Crystal  Method  Remark  Work of separation [J/m²]
GeO2(101) (rutile structure) covered by Ce(111)  ML-r²SCAN+rVV10  this method failed a lab check  4.0
SrMoO4(001) (scheelite structure) covered by Ag(001)  ML-r²SCAN+rVV10  this method failed a lab check  0.5
Bi(0001) on Ti-ended Ti5Si3(0001) (Mn5Si3 structure)  ML-r²SCAN+rVV10  this method failed a lab check  1.7
WO2(111) (tugarinovite structure) covered by Sb(0001)  ML-r²SCAN+rVV10  this method failed a lab check  0.7